Estimates, from a fitted model

For each compound: ML-estimated volume per atom [Å³ per atom]; ML-estimated Debye temperature [K]
ZnH6Cu2SOCl: 12.38 280
Zn6N13S2O12: 13.69 309
BaNaAs3O9: 14.31 350
Ce3Cd2B2N3: 15.91 325
Fd-3m LaGe2: 23.4 236
Be3Li2P3HO12: 10.02 644
KHSiN2: 12.85 487
KP2H3S8O2: 19.95 223